Estimates from a network trained on simulations for possibly hypothetical materials.

[ML-r2SCAN meta-GGA] CaGe2/3C-SiC(100) Schottky contact: areal energy density of the interface = 1.51 J/m^2